Approximate values from a learned model for materials that may not exist

ML-r²SCAN+U run on NbCrCa2O6 [P63/mmc] finished: α_V/3 at 300 K = 8.6 ×10⁻⁶ K⁻¹
an ML model of a dielectric-dependent hybrid + spin-orbit coupling run on SrZr0.25Hf0.75O3/Sr0.5Pb0.5Hf0.25Ti0.75O3 grown on SrTiO3(001) (remark: this method failed a lab check) finished: CBO (Sr0.5Pb0.5Hf0.25Ti0.75O3 relative to SrZr0.25Hf0.75O3) = -2.14 eV
ML-DD-RSH-CAM with spin-orbit coupling run on YAlSiAg3Se4 [R-3m] finished: estimated bandgap = 1.11 eV
ML-r2SCAN run on LaSi3As5 [Cmcm] finished: electron-phonon resistivity at 300 K = 76 uOhm cm